Learned estimates of DFT results for possibly hypothetical materials (not calculations).

Calculations on Ta2AtClO4 in P212121 with ML-r²SCAN+rVV10 yield an electron DOS mass mde of 3 m_0. With ML-r²SCAN+U, we obtain for Sr2NiCl6 in P42/mnm an electron DOS mass mde of 19 m_0. With ML-r²SCAN+rVV10, we obtain for Ba3YScSe6 in R-3c an electron DOS mass mde of 4 m_0. Calculations on Dy4Ti3Bi6WO24 in P1 with ML-r²SCAN yield an electron DOS mass mde of 3 m_0. With ML-r²SCAN+rVV10, we obtain for triclinic C₁₂H₃₂CuF₂Cl₄O₄ in P1̄ an electron DOS mass mde of 13 m_0. Calculations on Ga3SbSe6 in P21/m with ML-r²SCAN+rVV10 yield an electron DOS mass mde of 1.0 m_0. Calculations on triclinic C₁₃H₁₇NO₂Se in P1̄ with ML-r²SCAN+rVV10 yield an electron DOS mass mde of 6 m_0. Calculations on monoclinic KC₄O₃SF₉ in P2₁/c with ML-r²SCAN+rVV10 yield an electron DOS mass mde of 5 m_0.